## Co2HgGeSe3S [Cm]
ML-r2SCAN+rVV10 results
longitudinal wave velocity: 3.7 km/s

## Ir2VIn [P4/mmm]
ML-r2SCAN meta-GGA results
longitudinal wave velocity: 4.8 km/s

## SrHAs2 [Cmcm]
ML-r2SCAN+rVV10 results
longitudinal wave velocity: 3.9 km/s

## RuSn2Cu2Co2Ti3 [P31m]
ML-r2SCAN meta-GGA results
longitudinal wave velocity: 5.5 km/s

## Y2Ti2Ge2C [I4/mmm]
ML-r2SCAN meta-GGA results
longitudinal wave velocity: 6.2 km/s

## Bi5MnNd3 [P63/mcm]
ML-r2SCAN+rVV10 results
longitudinal wave velocity: 3.0 km/s

## Ni4RhSr2Ge2 [I4/mmm]
ML-r2SCAN meta-GGA results
longitudinal wave velocity: 4.4 km/s

## ZrScW2Au2O11 [Cm]
ML-r2SCAN meta-GGA results
longitudinal wave velocity: 4.7 km/s

## Ti3TeS5 [Cm]
ML-r2SCAN meta-GGA results
longitudinal wave velocity: 4.2 km/s

## Al10ZrHf3Ba2 [Immm]
ML-r2SCAN meta-GGA results
longitudinal wave velocity: 5.0 km/s

## Ta2AgSe4 [Pm]
ML-r2SCAN+rVV10 results
longitudinal wave velocity: 3.5 km/s

## Bi5In15Lu12O48 [P-31m]
ML-r2SCAN meta-GGA results
longitudinal wave velocity: 5.3 km/s